Au₄SiP₈ (space group I4₁/a) | ML-r2SCAN meta-GGA | maximum phonon wavenumber: 512 1/cm
BaSr₃V₇Co₄O₂₄ (space group P4̄3m) | ML-r2SCAN+U | maximum phonon wavenumber: 868 1/cm
Mg₂OsO₄ (space group P4₁22) | ML-r2SCAN meta-GGA | maximum phonon wavenumber: 740 1/cm
Tc₂O₅(SO₄)₂ (space group Pba2) | ML-r2SCAN+rVV10 | maximum phonon wavenumber: 1314 1/cm
K₃SbS₄ (space group Cmc2₁) | ML-r2SCAN meta-GGA | maximum phonon wavenumber: 390 1/cm
Ca₆TeS₅ (space group C2/m) | ML-r2SCAN+rVV10 | maximum phonon wavenumber: 332 1/cm
C₁₄H₁₀BrF₃O₄ (space group P1̄) | ML-r2SCAN+rVV10 | maximum phonon wavenumber: 3239 1/cm
CaHfSi₂O₇ (space group P3m1) | ML-r2SCAN meta-GGA | maximum phonon wavenumber: 1157 1/cm